Machine-learning estimates, not calculations

1. baddeleyite-type HfO2, substitutional Mo on the Hf sublattice beside F on the O site: ML-HSE06 (remark: shallow levels aren't counted) +3/+2 thermodynamic level (from VBM) 2.28 eV